Surrogate-model predictions

estimated HSE06 run on 4H-SiC, Ni at an interstitial site paired with the Ti_C substitutional defect at nearest-neighbour distance (remark: shallow levels aren't counted) finished: thermodynamic 0/-1 level above the valence band = 2.87 eV
surrogate HSE06 run on hexagonal La2O3, Se substituting for O immediately neighbouring the W_La substitutional defect (remark: shallow levels aren't counted) finished: transition level above valence band (-1/-2) = 4.6 eV